Surrogate-model predictions

hexagonal WB2(0001)/cubic YH2(111) interface | ML-predicted r²SCAN+rVV10 | ideal work of separation 2.67 J m⁻²
Fd-3m LaNi2(111) on I4/mmm Hf3Te2(001) | ML-predicted r²SCAN+rVV10 | ideal work of separation 1.15 J m⁻²
tetragonal BaNb4O6(001)/orthorhombic Pd3B(110) interface | ML-predicted r²SCAN+rVV10 | ideal work of separation 1.55 J m⁻²
hexagonal FeSn(10-10)/tetragonal HfO2(100) interface | ML-predicted r²SCAN+rVV10 (remark: this method failed a lab check: work of separation) | ideal work of separation 0.77 J m⁻²
L12 NbIr3(100)/orthorhombic Na2S5(110) interface | ML-predicted r²SCAN+rVV10 (remark: this method failed a lab check: work of separation) | ideal work of separation 2.94 J m⁻²
antiperovskite Sr3BiN(110)/orthorhombic Au2O3(010) interface | ML-predicted r²SCAN+rVV10 | ideal work of separation 2.62 J m⁻²
Ir(111) bonded to Sc-terminated ScB2(0001) | ML-predicted r²SCAN+rVV10 (remark: this method has passed no lab check, and failed one on pairs that react) | ideal work of separation 5.14 J m⁻²
CsCl-type NdCd(111)/hexagonal Ta2GaC(0001) interface | ML-predicted r²SCAN+rVV10 | ideal work of separation 3.29 J m⁻²
Al3Sc(111) bonded to corundum-type Al2O3(0001) | ML-predicted r²SCAN+rVV10 (remark: this method failed a lab check: a work of adhesion's change between two substrates) | ideal work of separation 1.15 J m⁻²
hexagonal ZrB2(0001)/orthorhombic Cu2GeTe3(101) interface | ML-predicted r²SCAN+rVV10 | ideal work of separation 2.86 J m⁻²
cubic NaCl(100)/orthorhombic Pb2OClF(111) interface | ML-predicted r²SCAN+rVV10 | ideal work of separation 0.31 J m⁻²
perovskite LaRhO3(001)/cubic AlP(110) interface | ML-predicted r²SCAN+rVV10 | ideal work of separation 2.62 J m⁻²
orthorhombic Co2Si(100)/monoclinic Ca3V2O8(100) interface | ML-predicted r²SCAN+rVV10 (remark: this method failed a lab check: work of separation) | ideal work of separation 1.6 J m⁻²
cubic Ti2C(110)/hcp Tl(10-11) interface | ML-predicted r²SCAN+rVV10 | ideal work of separation 2.59 J m⁻²
tetragonal Mo2B(001)/hexagonal MgTe(11-20) interface | ML-predicted r²SCAN+rVV10 (remark: this method failed a lab check: work of separation) | ideal work of separation 1.71 J m⁻²
Tl(0001) on PdSi(111) (MnP structure) | ML-predicted r²SCAN+rVV10 (remark: this method has passed no lab check, and failed one on pairs that react) | ideal work of separation 1.38 J m⁻²
tetragonal MnIr(112)/rhombohedral Sb(0001) interface | ML-predicted r²SCAN+rVV10 | ideal work of separation 2.14 J m⁻²
tetragonal TiAl3(101)/cubic YH2(111) interface | ML-predicted r²SCAN+rVV10 | ideal work of separation 1.91 J m⁻²
rock-salt NaH(100)/SiO2(100) (I-42d) interface | ML-predicted r²SCAN+rVV10 | ideal work of separation 1.32 J m⁻²
tetragonal MnAl(001)/tetragonal Nb21S8(110) interface | ML-predicted r²SCAN+rVV10 | ideal work of separation 3.69 J m⁻²
tetragonal Zr2Ni(211)/cubic LaTe(100) interface | ML-predicted r²SCAN+rVV10 | ideal work of separation 1.77 J m⁻²
α-Ti3AlC2(0001)/tetragonal ZnGa2S4(100) interface | ML-predicted r²SCAN+rVV10 (remark: this method failed a lab check: work of separation) | ideal work of separation 2.66 J m⁻²
spinel Mg2GeO4(110)/sulvanite-type Cu3TaTe4(110) interface | ML-predicted r²SCAN+rVV10 | ideal work of separation 1.02 J m⁻²
P-6m2 ZrTe(10-11) on P-3m1 MgCl2(0001) | ML-predicted r²SCAN+rVV10 (remark: this method failed a lab check: work of separation) | ideal work of separation 0.37 J m⁻²